Neural-network predictions for possibly hypothetical materials (not calculations):

[ML-r2SCAN+rVV10 with HSE06 band edges] P21/c Pt5Se4(001) on P21/c La2SiO5(10-1) (remark: this method failed a lab check): Schottky barrier Φ_n = 3.7 eV
[ML-r2SCAN+rVV10 with HSE06 band edges] cubic ZrO₂ (111)/trigonal La₂O₃ (0001) heterojunction: VBO (ZrO₂ − La₂O₃) = -0.2 eV
[ML-r2SCAN+rVV10 on a learned potential's paths] Y₃GeTaCl₅ (space group P2₁/m, #11), interstitial Ta (Taᵢ) diffusion, path: the easiest: migration energy ΔE_m = 1.1 eV
[ML-HSE06+SOC] Zn₀.₂₅Cd₀.₇₅Se/Zn₀.₅₆₂₅Mg₀.₄₃₇₅Se₀.₈₁₂₅Te₀.₁₈₇₅ heterojunction (substrate: InP(001)) (remark: this method failed a lab check): VBO (Zn₀.₂₅Cd₀.₇₅Se − Zn₀.₅₆₂₅Mg₀.₄₃₇₅Se₀.₈₁₂₅Te₀.₁₈₇₅) = 0.0 eV
[ML-r2SCAN+rVV10 with HSE06 band edges] monolayer PdS₂/VN (100) (remark: this method failed a lab check): Schottky barrier Φ_n = 0.4 eV
[ML-r2SCAN with hybrid band edges] a-Al₀.₅P₀.₅O₁.₄₅N₀.₃₆/InP interface (remark: a learned potential made the glass; this method failed a lab check): conduction-edge offset (barrier for electrons) = 4.0 eV
[ML-r2SCAN meta-GGA] Rh₅SnCoGa₄ (space group Immm, #71): bulk elastic modulus = 197 GPa
[an ML model of the study of a defect (r2SCAN+rVV10, against HSE06's band edges)] GeSb₄Te₇ (space group P3̄m1, #164), interstitial Cu (remark: further charges may be stable): formation energy of the defect with the Fermi level at mid-gap, under growth conditions that favour it = 0.8 eV
[ML-r2SCAN+rVV10] TaTlS₄ (space group C2/c, #15): effective hole mass = 1.0 m_0
[ML-r2SCAN with HSE06 band edges] Bi2Ti4O11 (space group C2/c), N on O's site (remark: further charges may be stable): (0/+) thermodynamic transition level above the valence band edge = 0.9 eV
[an ML model of a dielectric-dependent hybrid+SOC] CaSnO3/BiAlO3 on LaAl0.5Ga0.5O3(001) (remark: this method failed a lab check): CBO (BiAlO₃ − CaSnO₃) = -1.0 eV
[ML-r2SCAN meta-GGA] Ag₅Sr₃ (space group Cmcm, #63): ΔH_f = -0.3 eV per atom
[ML-r2SCAN meta-GGA] amorphous Co73Fe11P11Ni5 (remark: a learned potential made the glass): formation energy E_f = 0.0 eV per atom
[ML-r2SCAN+rVV10] Ce₂SrTe₄ (space group I4̄2d, #122): ΔH_f = -1.8 eV per atom
[ML-HSE06+SOC] CdS₀.₇₅Se₀.₂₅/AlAs₀.₉₃₇₅P₀.₀₆₂₅ heterojunction (substrate: GaAs(001)) (remark: this method failed a lab check): VBO (CdS₀.₇₅Se₀.₂₅ − AlAs₀.₉₃₇₅P₀.₀₆₂₅) = -0.7 eV
[ML-r2SCAN+rVV10] K (110)–Pd₂Si (101̄1) (Fe2P type) interface (remark: this method failed a lab check): ideal work of separation = 1.3 J m-2